Machine-learning estimates, not calculations

| Formula | Theory | Remark | Ideal work of separation [J/m2] |
|---|---|---|---|
| cubic Cs$_2$GeF$_6$(110) grown on antiperovskite Na$_3$OCl(110) | ML-r2SCAN+rVV10 | - | 0.46 |
| cubic ZrRh$_3$(100) grown on orthorhombic Ru$_5$Si$_3$(110) | ML-r2SCAN+rVV10 | - | 4.43 |
| L21 Co$_2$FeAl(100) grown on trigonal SrMg$_2$Sb$_2$(0001) | ML-r2SCAN+rVV10 | this method failed a lab check: work of separation | 2.1 |
| chalcopyrite AgGaTe$_2$(110) grown on cubic PbSe(110) | ML-r2SCAN+rVV10 | - | 0.72 |
| tetragonal CuMnAs(001) grown on L12 Ni$_3$Si(100) | ML-r2SCAN+rVV10 | - | 4.21 |
| Pd(001) coating on MnP-structured PtSi(111) | ML-r2SCAN+rVV10 | this method has passed no lab check, and failed one on pairs that react | 3.68 |
| D03 Fe$_3$Al(100) grown on orthorhombic CaZrO$_3$(010) | ML-r2SCAN+rVV10 | this method failed a lab check: work of separation | 1.83 |
| C2/m CuNbO3(110) on F-43m YNiBi(100) | ML-r2SCAN+rVV10 | - | 1.79 |
| R-3m B6P(10-11) on Fddd Ag2SeO4(011) | ML-r2SCAN+rVV10 | - | 2.28 |
| α-Ti$_3$SiC$_2$(0001) grown on tetragonal MgSiAs$_2$(100) | ML-r2SCAN+rVV10 | this method failed a lab check: work of separation | 3.52 |
| cubic GaAs(111)B grown on rhombohedral Ba$_2$PCl(0001) | ML-r2SCAN+rVV10 | - | 0.39 |
| cubic YPd$_3$(100) grown on cubic SrPd$_2$(111) | ML-r2SCAN+rVV10 | - | 2.33 |
| α-Ti$_3$SiC$_2$(0001) grown on tetragonal CuBSe$_2$(103) | ML-r2SCAN+rVV10 | this method failed a lab check: work of separation | 3.06 |
| hcp Er(10-10) grown on rhombohedral NaScO$_2$(10-11) | ML-r2SCAN+rVV10 | this method failed a lab check: work of separation | 1.52 |
| rock-salt NaH(100) grown on cubic PbS(100) | ML-r2SCAN+rVV10 | - | 0.33 |
| cubic SrTl(111) grown on zinc-blende BeTe(110) | ML-r2SCAN+rVV10 | this method failed a lab check: work of separation | 0.59 |